ML-r2SCAN+rVV10 predicts that melt-quenched amorphous hafnium titanium zirconium oxynitride (Ti/(Hf+Ti+Zr) = 0.27, Zr/(Hf+Ti+Zr) = 0.19, N/(N+O) = 0.15) (remark: a learned potential made the glass) has a formation energy per atom of -3.3 eV/atom.

ML-r2SCAN+rVV10 gives amorphous W46Hf24Nb21Al9 oxide (remark: a learned potential made the glass) a formation energy per atom of -2.7 eV/atom.